Output of a DFT surrogate for real and hypothetical materials.

TiMnIr6 (P4/mmm, #123) was studied in ML-r²SCAN, where its plasma frequency equals 4.96 eV.

Ac2Pd12As7 (P-3, #147) was studied in ML-r²SCAN, where its plasma frequency equals 2.55 eV.

NbMo2 (Fd-3m, #227) was studied in ML-r²SCAN, where its plasma frequency equals 6.05 eV.

Sc4Pt5Ga (P4/mmm) was studied in ML-r²SCAN, where its plasma frequency equals 5.79 eV.

Within ML-r²SCAN, FeRh6Zn (P4/mmm, #123) is found to have a plasma frequency of 4.53 eV.

Within ML-r²SCAN+rVV10, Zr4MnIn2SnSe8 (P2/m, #10) is found to have a plasma frequency of 2.11 eV.

VRuNi2 (P4/mmm) was studied in ML-r²SCAN, where its plasma frequency equals 4.38 eV.

Sr2ZnGa3P4 (P422, #89) was studied in ML-r²SCAN, where its plasma frequency equals 3.28 eV.